Rough figures, taken from calculations and perturbed at random.

The approximate r2SCAN (VASP, unrelaxed, k points: 2) prediction for the segregation energy from the bulk of an amorphous Ti$_{0.50}$(Si,Ge)0.50 contact to Si$_{0.5}$Ge$_{0.5}$ with As replacing Ge at film site 6 (neighbors: 5 Ti + 2 Si, sample 6) is about -1.11 eV.
The predicted hole barrier from the lower sheet into the upper for the 2D heterostructure W$_{0.75}$Mo$_{0.25}$S$_{2}$/PtS$_{2}$ (remark: this method failed a lab check: barrier for holes), using approximate r2SCAN+rVV10 with HSE06 band edges, is -0.88 eV.
Note on the interface of AlAs with In$_{0.25}$Ga$_{0.75}$As$_{0.6875}$P$_{0.3125}$ on GaAs(110): hole barrier from the first layer into the second with approximate HSE06+SOC is about -0.57 eV.
Result for Hf migration by the interstitial mechanism in InGaZnO4 (P2/m, ordered crystalline, charge +4) (remark: In r2SCAN a form with the displaced host atom further from the guest, or the host further rearranged, lies up to 0.9 eV below the lowest compact form), approximate r2SCAN meta-GGA level, upper bound on the migration barrier (in all three dimensions): about 2.51 eV.
With exchange and correlation described by approximate HSE06 hybrid DFT, the migration barrier (along [0 0 1]) for Ni$_{i}$ migration in Hf1 O2 (Pca2$_{1}$, polar orthorhombic, neutral) is about 0.80 eV.
With approximate dielectric-dependent hybrid+SOC, the hole barrier from the first layer into the second for the interface of AgSbO$_{3}$ with LaSc$_{0.25}$Al$_{0.75}$O$_{3}$ on LaAl$_{0.75}$Sc$_{0.25}$O$_{3}$(001) is 0.8 eV.
For I4/mmm In(110) on Pnma Li3PO4(100) (remark: this method failed a lab check: work of separation), we find the approximate r2SCAN+rVV10 work of separation to be about 0.89 J/m².
Next is Ga- or In-site Be at the In$_{0.5}$Ga$_{0.5}$As-on-InP(001) interface (1.43×10¹⁴ per cm²), where approximate HSE06 hybrid DFT puts the segregation energy (from the interior of InP) at about -0.25 eV.
The approximate r2SCAN+rVV10 with HSE06 band edges prediction for the hole barrier from the lower sheet into the upper of WSTe on PtSSe (remark: this method failed a lab check: barrier for holes) is about -1.82 eV.
Turning to an Al dopant on a Ge site paired with an Y dopant on a Ge site in α-quartz GeO$_{2}$ (P3$_{1}$21) (remark: Al_Ge–Y_Ge can rearrange into a lower defect; Y_Ge can rearrange into a lower defect), the approximate HSE06 hybrid DFT binding energy (positive if they attract) (Al_Ge(-1) + Y_Ge(-1) → Al_Ge–Y_Ge(-2)) amounts to about -0.46 eV.
The shift of the band offsets (AlAs less GaAs) that approximate r2SCAN meta-GGA assigns to Sc in place of Al or Ga at the interface of AlAs on GaAs(001) (1.56×10¹⁴ per cm²) is about 0.04 eV.
Approximate PBE0 transition level above valence band (+3/+2) for an aluminum–nitrogen divacancy in Al1 N1: 0.9 eV.
Within the approximate r2SCAN meta-GGA approximation, the lowest energy found relative to the nearest pair (charge 0, 4.61 Å apart) for Ga on the Zn site paired with a Li dopant on a Zn site in Ga1 In1 O4 Zn1 (P2/m, an ordered alloy) takes the value about 0.05 eV.
For Al0.8125Ga0.1875N/Al0.375Ga0.625N on AlN(0001) (remark: this method failed a lab check: barrier for holes), we find the approximate HSE06+SOC hole barrier from the first layer into the second to be -0.38 eV.
Method: approximate HSE06 hybrid DFT; property: segregation energy (from the interior of Si); structure: Bi in place of Ge or Si at the interface of Si0.5Ge0.5 on Si(110) (1.19×10¹⁴ per cm²) (remark: the alloy is an ordered stand-in); value: 0.0 eV.
Entry for a La dopant on a Zr site paired with a N dopant on an O site in baddeleyite (ZrO$_{2}$): approximate HSE06 hybrid DFT binding energy (positive if they attract) (between neutral defects) = about 1.93 eV.
As for a Mg dopant on a Si site paired with a Ti dopant on a Si site in β-Si$_{3}$N$_{4}$, the binding energy (positive if they attract) (between neutral defects) with approximate HSE06 hybrid DFT comes out at about 0.70 eV.
